{"compound": "Co5BSb2", "space_group": "Pm, No. 6", "method": "ML-r²SCAN", "energy advantage of parallel spin alignment over the best alternative arrangement [meV per magnetic atom]": -9}
{"compound": "Cd15CrSi8O32", "space_group": "Cm, No. 8", "method": "ML-r2SCAN+U", "energy advantage of parallel spin alignment over the best alternative arrangement [meV per magnetic atom]": 0}